Estimates for ideal, clean interfaces

According to estimated r²SCAN+rVV10, CaCu5-type ThIr5(11-21) with an orthorhombic NbB(001) overlayer has a work of separation of 5.31 J/m².

At the estimated r²SCAN+rVV10 level, K2NiF4-type Ba2ZrS4(001) with a cubic BeS(110) overlayer shows a work of separation of 0.71 J/m².

According to estimated r²SCAN+rVV10, P63/mmc Tm(10-10) on I41md TaP(101) has a work of separation of 3.97 J/m².

According to estimated r²SCAN+rVV10, orthorhombic CaCl2(010) with a monoclinic Lu2WO6(001) overlayer has a work of separation of 1.17 J/m².

According to estimated r²SCAN+rVV10, Nowotny–Juza LiZnP(110) with a tetragonal V3B2(100) overlayer (remark: this method failed a lab check: work of separation) has a work of separation of 2.73 J/m².

According to estimated r²SCAN+rVV10, the Ca(111)/BeO(10−10) (wurtzite type) interface (remark: this method failed a lab check: a work of adhesion's change between two substrates) has a work of separation of 0.49 J/m².

According to estimated r²SCAN+rVV10, rhombohedral RbDyO2(10-14) with a cubic LuMg(110) overlayer (remark: this method failed a lab check: work of separation) has a work of separation of 1.39 J/m².

At the estimated r²SCAN+rVV10 level, orthorhombic SrCaSn(001) with a hexagonal NbAu2(11-20) overlayer (remark: this method failed a lab check: work of separation) shows a work of separation of 1.99 J/m².

According to estimated r²SCAN+rVV10, PbFCl-type LaSF(001) with a tetragonal PrOBr(001) overlayer has a work of separation of 0.69 J/m².

At the estimated r²SCAN+rVV10 level, P63mc CdBr2(0001) [4H polytype] on Pm-3m BaSnO3(110) shows a work of separation of 0.33 J/m².

At the estimated r²SCAN+rVV10 level, hexagonal BN(0001) with a hexagonal BaAgSb(10-12) overlayer shows a work of separation of 0.31 J/m².

At the estimated r²SCAN+rVV10 level, monoclinic LaNbO4(010) with an orthorhombic PtSi(100) overlayer (remark: this method failed a lab check: work of separation) shows a work of separation of 1.06 J/m².

At the estimated r²SCAN+rVV10 level, tetragonal K2MgH4(001) with a pyroxene-type BiGaO3(001) overlayer shows a work of separation of 0.42 J/m².

At the estimated r²SCAN+rVV10 level, the Li(110)/CoO-terminated PtCoO2(01−11) (delafossite type) interface (remark: this method has passed no lab check, and failed one on pairs that react) shows a work of separation of 2.66 J/m².

According to estimated r²SCAN+rVV10, P63/mmc Co(10-10) on I4/mcm Co2B(101) has a work of separation of 4.17 J/m².

At the estimated r²SCAN+rVV10 level, α-CaF2(110) with an orthorhombic YF3(010) overlayer shows a work of separation of 0.54 J/m².

At the estimated r²SCAN+rVV10 level, orthorhombic SrCaGe(001) with a SiO2(101) [P4_12_12] overlayer shows a work of separation of 2.88 J/m².

According to estimated r²SCAN+rVV10, Fm-3m Ni(110) on I41/amd YPO4(110) (remark: this method failed a lab check: work of separation) has a work of separation of 1.01 J/m².

At the estimated r²SCAN+rVV10 level, the Na(110)/Mo-terminated Mo3Si(001) (A15 type) interface (remark: this method has passed no lab check, and failed one on pairs that react) shows a work of separation of 1.34 J/m².

According to estimated r²SCAN+rVV10, the Y(0001)/ZrO2-terminated BaZrO3(001) (cubic perovskite type) interface (remark: this method failed a lab check: a work of adhesion's change between two substrates) has a work of separation of 1.66 J/m².

According to estimated r²SCAN+rVV10, Pnma Cr3C(001) on P63/mmc Sr(10-11) has a work of separation of 2.41 J/m².

At the estimated r²SCAN+rVV10 level, orthorhombic Rb2ZnCl4(010) with a rhombohedral RbErS2(10-14) overlayer shows a work of separation of 0.43 J/m².

According to estimated r²SCAN+rVV10, Fm-3m ThN(100) on Cmcm SrSn(010) has a work of separation of 0.83 J/m².

According to estimated r²SCAN+rVV10, Pnma ZrGe(001) on F-43m BAs(111)A (remark: this method failed a lab check: work of separation) has a work of separation of 1.94 J/m².

According to estimated r²SCAN+rVV10, cubic CaTe(100) with a tetragonal AgYTe2(001) overlayer has a work of separation of 0.33 J/m².

At the estimated r²SCAN+rVV10 level, cubic Cs2PtCl6(111) with a fcc Cu(110) overlayer (remark: this method failed a lab check: work of separation) shows a work of separation of 0.85 J/m².

At the estimated r²SCAN+rVV10 level, cubic ThN(111) with a face-centered cubic Pt(110) overlayer shows a work of separation of 5.55 J/m².

At the estimated r²SCAN+rVV10 level, Pmmn Cu3Sn(021) on Pmmn TaNi3(010) shows a work of separation of 3.56 J/m².

At the estimated r²SCAN+rVV10 level, PbFCl-type LaSF(101) with a cubic CaSe(100) overlayer shows a work of separation of 0.92 J/m².

According to estimated r²SCAN+rVV10, monoclinic Cu2SiSe3(010) with a cubic TiIr3(110) overlayer (remark: this method failed a lab check: work of separation) has a work of separation of 3.15 J/m².

At the estimated r²SCAN+rVV10 level, Fm-3m Mg2Si(111) on P4/nmm SnO(001) shows a work of separation of 0.5 J/m².

According to estimated r²SCAN+rVV10, monoclinic ZrSe3(101) with a fcc Cu(100) overlayer (remark: this method failed a lab check: work of separation) has a work of separation of 1.43 J/m².